Learned estimates of DFT results for real and hypothetical materials:

sodium lanthanum hafnium sulfide NaLaHf2S6 (C2/m), temperature: 300 by ML-DFT (r2SCAN) -> mean lattice thermal conductivity with one isotope of each element at 300 K by the Boltzmann equation in r2SCAN 2.31 W/(m K)
largely disordered NiTa electrode on ZrO2 by ML-DFT (r2SCAN) (remark: a learned potential made the glass) -> unrelaxed work of separation 3.77 J/m²
Mg4N4Si (P-1) by ML-hybrid DFT (HSE06) -> electronic permittivity 4.42
Ca6Cu3Sn3SbTe16 (R3c), temperature: 300 by ML-DFT (r2SCAN) -> mean lattice thermal conductivity with one isotope of each element at 300 K by the Boltzmann equation in r2SCAN 0.43 W/(m K)
magnesium molybdate (MgMoO4) (C2/m), interstitial H atom (H_{i}) by ML-r2SCAN with HSE06 band edges (remark: further charges may be stable) -> transition level above valence band (+1/0) 3.60 eV
Au4Pd4RhScZn (P2/m) by ML-DFT (r2SCAN) -> energy of formation -0.42 eV per atom
Zn-Ru compound Zn4Ru5 (I4/mmm), (301)-oriented surface by ML-DFT (r2SCAN) -> work function 4.78 eV
magnesium palladium silicide Mg2Pd3Si (Cmmm) by ML-DFT (r2SCAN) -> plasma frequency 6.10 eV
Pt3Sn(111) coating on β-YF3-type YF3(111) by ML-r2SCAN+rVV10 with HSE06 band edges -> electron barrier 4.79 eV
strontium hexafluoroaurate (SrAu2F12) (Amm2) by ML-r2SCAN+rVV10 -> bulk modulus 24.3 GPa
AsK2O6V (P-1), single As ↔ V site swap, charge: 0 by ML-DFT (r2SCAN) -> energy to exchange two nearby atoms 1.18 eV
strontium nickel technetium oxide Sr4NiTc2O12 (R-3m) by ML-hybrid DFT (HSE06) -> predicted band gap 1.99 eV
SrTb2MgO5 (Pnma) by ML-hybrid DFT (HSE06) (remark: 4f levels left out) -> predicted band gap 5.09 eV
Mn3Ta electrode on HfO2 by ML-DFT (r2SCAN) (remark: a learned potential made the glass) -> unrelaxed work of separation 3.14 J/m²
Hf2In3Ir8Sn10Zn (10-11) (P-6m2) by ML-DFT (r2SCAN) -> surface energy 1.14 J/m²
CaIn2Si2Te9 (C2/c) by ML-DFT (r2SCAN) -> bulk modulus 14.8 GPa